Machine-learning estimates, not calculations

Compound  Functional  Remark  Work of separation [J/m2]
RuB2(110) (Pmmn)/CuInS2(101) (I-42d) stack  ML-estimated r2SCAN+rVV10  this method failed a lab check: work of separation  1.54
Pt(111)/Mo2C(101)  ML-estimated r2SCAN+rVV10  this method has passed no lab check, and failed one on pairs that react  4.14
Ba2ZnAs2(010) (Ibam)/LuNbO4(110) (C2/c) stack  ML-estimated r2SCAN+rVV10  -  1.07
MgAu(110) (Pm-3m)/LaRu2(100) (Fd-3m) stack  ML-estimated r2SCAN+rVV10  -  2.42
R-3m PtCoO2(0001) on Fm-3m Rb2O(110)  ML-estimated r2SCAN+rVV10  this method failed a lab check: work of separation  1.78
CoAl(110)/KBr(110)  ML-estimated r2SCAN+rVV10  this method failed a lab check: a work of adhesion's change between two substrates  0.37
PdCu3(100) (Pm-3m)/YB4(001) (P4/mbm) stack  ML-estimated r2SCAN+rVV10  -  3.15
PrH2(110) (Fm-3m)/Ru5Si3(110) (Pbam) stack  ML-estimated r2SCAN+rVV10  -  3.04